Crystal & Symmetry & Theory & Result \\
\hline
Nb$_{7}$Al$_{2}$Sn$_{6}$Mo$_{3}$Au$_{2}$ & P$\bar{6}$m2 & ML-DFT (r2SCAN) & elastic constant (C33) 251 GPa \\
Na6MnBe6N9 & P-6 & ML-r²SCAN shifted to the HSE06 gap & onset of direct absorption at 10 per μm 2.57 eV \\
PtCr$_{2}$O$_{8}$ & C2/m & ML-r²SCAN and r²SCAN+rVV10 & refractive index 2.51 \\
Ta$_{3}$NiSi$_{4}$ & R3 & ML-DFT (r2SCAN) & density 10.4 g/cm³ \\